# Predictions of a model fitted to DFT for known or invented materials (not calculations)

Q: What does ML-DFT (r2SCAN) give for TcMn2Li2H3O3 (P-1, triclinic)?
A: The electron band mass is 3.0 m_0.

Task: estimate the ML-DFT (r2SCAN) result for InBaKTe2 (P21/c, monoclinic).
Answer: electron band mass 0.59 m_0

Q: What does ML-r2SCAN+U give for RhAg2F5 (Immm, orthorhombic)?
A: The electron band mass is 0.80 m_0.

Q: What does ML-r2SCAN+rVV10 give for C15H17ClO3 (P2/c, monoclinic)?
A: The electron band mass is 7.6 m_0.